tetragonal FeInCrAlMn₂C₂ (space group P4mm); ML-r²SCAN; energy of formation: 0.0 eV per atom
AlAs₀.₇₅P₀.₂₅/Ge heterostructure, strained to AlAs₀.₇₅P₀.₂₅ (001); ML-HSE06 with spin–orbit coupling (remark: this method failed a lab check); electron barrier from the first layer into the second: 0.2 eV
(21-34)-oriented rhombohedral SnBaTe₂ surface (space group R-3); ML-r2SCAN+rVV10; surface energy: 0.3 J/m²
Ba12Sr12Hf3ZrO32 (space group P-1); ML-r²SCAN; hole mass: 3 m_e
orthorhombic YCuS₂(100)/tetragonal GeO₂(110) stack; ML-r2SCAN+rVV10 (remark: this method failed a lab check); work of separation: 0.9 J/m²
rhombohedral Mn₂Sr₃O₈ (space group R-3m), calculated at 300 K; ML-r2SCAN+U; isotopically pure lattice thermal conductivity: 1.1 W/(m K)
Zr on amorphous ZrO2; ML-r²SCAN (remark: a learned potential made the glass; this method failed a lab check); effective work function: 3.7 eV
trigonal SiTe₂(10-10)/rhombohedral Al₂O₃(01-12) stack; ML-r2SCAN+rVV10 with HSE06 band edges (remark: this method failed a lab check); electron barrier: 4.9 eV
triclinic LiV₂As₃O₁₂ (space group P-1); ML-HSE06; predicted band gap: 3.1 eV
Ca2Cl5 (space group C2/c); ML-r2SCAN+rVV10; mean electron mass: 11 electron masses
KNa2AgBi4 (space group Pmmn); ML-HSE06; predicted band gap: 0.0 eV
TaN(10-11) (P-6m2)/cubic CaO(100) stack; ML-r2SCAN+rVV10 with HSE06 band edges (remark: this method failed a lab check); electron barrier: 0.9 eV
hexagonal BeO(10-10) on a trigonal SrZn₂P₂(10-11) substrate; ML-r2SCAN+rVV10 with HSE06 band edges; valence offset (film less substrate): -4.6 eV
TiMn/a-SiO₂ interface; ML-r²SCAN (remark: a learned potential made the glass; this method failed a lab check); effective work function: 3.7 eV
B4As3P (space group Pmc21), (100) surface, from the bulk band edges; ML-HSE06; ionization potential: 5.2 eV
RbAuPo (space group Pmma); ML-r2SCAN+rVV10; hole mass: 0.5 m_e
amorphous Y0.6Hf0.4O1.7 on Ge; ML-r2SCAN with hybrid band edges (remark: a learned potential made the glass; this method failed a lab check); electron barrier: 2.7 eV
crystalline Zr3MoN4 on amorphous HfSiO4 with 2 O/nm² between them; ML-r²SCAN (remark: a learned potential made the glass; this method failed a lab check); effective work function: 4.4 eV
melt-quenched amorphous Y₀.₄₉Mg₀.₂₉Si₀.₁₇Ti₀.₀₅O₁.₄₇; an ML model of a learned potential; density: 4.2 g/cm³
amorphous As12Sb7Te68Se13; an ML model of a learned potential; density: 5.6 g/cm³
orthorhombic YLaSe₃ (space group Pmmn); ML-r2SCAN+rVV10; predicted band gap: 0.7 eV
HoIr2B2 (space group Fddd); ML-r²SCAN; plasma frequency: 4.1 eV
MgSe/Zn₀.₄₃₇₅Cd₀.₄₃₇₅Mg₀.₁₂₅Se heterostructure, strained to InP (001); ML-HSE06 with spin–orbit coupling (remark: this method failed a lab check); hole barrier from the first layer into the second: -0.8 eV
K6Sn2SbTeCl11 (space group F-43m); ML-HSE06; predicted band gap: 2.2 eV
a-SiO₂/a-HfO₂ interface with Sr–Zr oxide interlayer (cation ratio 50:50); ML-r²SCAN (remark: a learned potential made the glass; this method failed a lab check; the HfO2 is largely crystalline); threshold shift: -0.69 V
(10-2)-oriented monoclinic PdK₂Cl₆ surface (space group P2₁/c), from the bulk band edges; ML-HSE06; ionization potential: 8.0 eV
rhombohedral Mg₂Sr₇Si₆O₂₁ (space group R32); ML-r²SCAN; shear modulus: 56 GPa
(0001)-oriented hexagonal Nb₃MnS₆ surface (space group P6₃22); ML-r2SCAN+rVV10; work function: 4.1 eV
Sc3BiSb (space group Cccm); ML-r²SCAN; resistivity at 300 K: 79 μΩ cm
cubic N₂H₈LiFeF₆ (space group Fm-3m); ML-r2SCAN+U; predicted band gap: 3.8 eV
amorphous Si32Sb28Se40; ML-r2SCAN with HSE06's shift (remark: a learned potential made the glass; this method failed a lab check); predicted Tauc gap: 1.1 eV
(10-12)-oriented trigonal HgAs₂ surface (space group P-3m1); ML-RPBE; adsorption energy of H by RPBE: 0.6 eV